Machine-learning estimates, not calculations

Q: What does estimated r²SCAN+rVV10 give for an antifluorite Ir2P (100)/hexagonal Ti2GaC (0001) junction?
A: The interfacial work of separation is 6.57 J/m2.

Task: estimate the estimated r²SCAN+rVV10 result for a trigonal Ag2F (10-10)/orthorhombic KAuO2 (010) junction (remark: this method failed a lab check: work of separation).
Answer: interfacial work of separation 0.63 J/m2

Task: estimate the estimated r²SCAN+rVV10 result for a cubic VH2 (111)/hexagonal Re (0001) junction.
Answer: interfacial work of separation 3.99 J/m2

Task: estimate the estimated r²SCAN+rVV10 result for a bct In (001)/face-centered cubic Au (110) junction.
Answer: interfacial work of separation 2.14 J/m2